At the ML-r2SCAN+rVV10 level, amorphous Si0.52Al0.48O1.485N0.184 (remark: a learned potential made the glass) shows a density of 2.71 g/cm³.

According to ML-r2SCAN+rVV10, amorphous 37.2Al2O3·20.7Nb2O5·34.7ZrO2·7.4Y2O3 (remark: a learned potential made the glass) has a density of 4.43 g/cm³.

According to ML-DFT-r2SCAN, amorphous W34Sc25Si18P23 (remark: a learned potential made the glass) has a density of 8.42 g/cm³.

According to ML-r2SCAN+rVV10, amorphous Hf0.54Y0.35Si0.11O0.73N0.73 (remark: a learned potential made the glass) has a density of 7.59 g/cm³.

According to ML-r2SCAN+rVV10, amorphous 83P2O5·17Nb2O5 (remark: a learned potential made the glass) has a density of 2.98 g/cm³.

According to ML-r2SCAN+rVV10, amorphous 83.5Sc2O3·16.5WO3 (remark: a learned potential made the glass) has a density of 4.34 g/cm³.

According to ML-DFT-r2SCAN, amorphous Fe73Co14Si13 (remark: a learned potential made the glass) has a density of 7.40 g/cm³.

According to ML-r2SCAN+rVV10, amorphous As19Sb39Se42 (remark: a learned potential made the glass) has a density of 5.30 g/cm³.